Machine-learning estimates for known or invented materials (not first-principles results).

Ag2Ga2ZnZr4 (P-4m2) by ML-r2SCAN → Drude plasma frequency 2.81 eV
B2GdOs2 (Fddd) by ML-r2SCAN → Drude plasma frequency 2.85 eV
HfInPtRh (I-4m2) by ML-r2SCAN → Drude plasma frequency 2.19 eV
Ba2BiIn3Pd4 (R3m) by ML-r2SCAN → Drude plasma frequency 3.75 eV
Al6Pt2Rh13Ru3 (Pm-3m) by ML-r2SCAN → Drude plasma frequency 3.97 eV
Ba3BiLiRh4Sn3 (C2/m) by ML-r2SCAN → Drude plasma frequency 2.66 eV
BaPdTl3 (I4mm) by ML-r2SCAN → Drude plasma frequency 4.41 eV
Au6Ge3La2 (P-62m) by ML-r2SCAN → Drude plasma frequency 3.41 eV